# Approximate values from a learned model for known or invented materials (not first-principles results)

SrSnO3–Ba0.5Sr0.5ZrO3 heterointerface, (001) orientation, at the in-plane lattice constant of Ba0.5Sr0.5HfO3
functional: an ML model of a dielectric-dependent hybrid+SOC
remark: this method failed a lab check
band offset CBM(Ba0.5Sr0.5ZrO3) − CBM(SrSnO3): 1.72 eV

β-Al0.75In0.25GaO3–β-Al1.5In0.25Ga0.25O3 heterointerface, (001) orientation, at the in-plane lattice constant of β-Al1.5Ga0.5O3
functional: an ML model of a dielectric-dependent hybrid+SOC
remark: this method failed a lab check
band offset CBM(β-Al1.5In0.25Ga0.25O3) − CBM(β-Al0.75In0.25GaO3): 0.48 eV

Sr0.5Pb0.5SnO3–K0.5Ag0.5TaO3 heterointerface, (001) orientation, at the in-plane lattice constant of NdScO3
functional: an ML model of a dielectric-dependent hybrid+SOC
remark: this method failed a lab check
band offset CBM(K0.5Ag0.5TaO3) − CBM(Sr0.5Pb0.5SnO3): -0.15 eV

AgNbO3–KNbO3 heterointerface, (001) orientation, at the in-plane lattice constant of NaTa0.75Nb0.25O3
functional: an ML model of a dielectric-dependent hybrid+SOC
remark: this method failed a lab check
band offset CBM(KNbO3) − CBM(AgNbO3): -0.08 eV

β-Al0.75In0.25GaO3/β-Al1.25In0.25Ga0.5O3 on β-Al0.5In0.25Ga1.25O3(−201)
functional: an ML model of a dielectric-dependent hybrid+SOC
remark: this method failed a lab check
band offset CBM(β-Al1.25In0.25Ga0.5O3) − CBM(β-Al0.75In0.25GaO3): 0.24 eV

β-Al0.25Ga1.75O3/β-Ga2O3 on β-Al1.25In0.25Ga0.5O3(001)
functional: an ML model of a dielectric-dependent hybrid+SOC
remark: this method failed a lab check
band offset CBM(β-Ga2O3) − CBM(β-Al0.25Ga1.75O3): -0.20 eV

KTaO3–Ba0.5Sr0.5Sn0.25Ti0.75O3 heterointerface, (001) orientation, at the in-plane lattice constant of K0.5Ag0.5NbO3
functional: an ML model of a dielectric-dependent hybrid+SOC
remark: this method failed a lab check
band offset CBM(Ba0.5Sr0.5Sn0.25Ti0.75O3) − CBM(KTaO3): 0.02 eV

AgNbO3–Sr0.5Ca0.5TiO3 heterointerface, (001) orientation, at the in-plane lattice constant of Sr0.5Ca0.5HfO3
functional: an ML model of a dielectric-dependent hybrid+SOC
remark: this method failed a lab check
band offset CBM(Sr0.5Ca0.5TiO3) − CBM(AgNbO3): 0.66 eV

β-Al0.25In0.5Ga1.25O3–β-Al0.75In0.5Ga0.75O3 heterointerface, (−201) orientation, at the in-plane lattice constant of β-Al0.5In0.25Ga1.25O3
functional: an ML model of a dielectric-dependent hybrid+SOC
remark: this method failed a lab check
band offset CBM(β-Al0.75In0.5Ga0.75O3) − CBM(β-Al0.25In0.5Ga1.25O3): 0.23 eV

β-AlGaO3–β-Al1.5Ga0.5O3 heterointerface, (010) orientation, at the in-plane lattice constant of β-Al0.5Ga1.5O3
functional: an ML model of a dielectric-dependent hybrid+SOC
remark: this method failed a lab check
band offset CBM(β-Al1.5Ga0.5O3) − CBM(β-AlGaO3): 0.39 eV

SrZrO3/PbSnO3 on KTa0.75Nb0.25O3(001)
functional: an ML model of a dielectric-dependent hybrid+SOC
remark: this method failed a lab check
band offset CBM(PbSnO3) − CBM(SrZrO3): -1.81 eV

La0.5Bi0.5InO3–NaSbO3 heterointerface, (001) orientation, at the in-plane lattice constant of CaZrO3
functional: an ML model of a dielectric-dependent hybrid+SOC
remark: this method failed a lab check
band offset CBM(NaSbO3) − CBM(La0.5Bi0.5InO3): -2.41 eV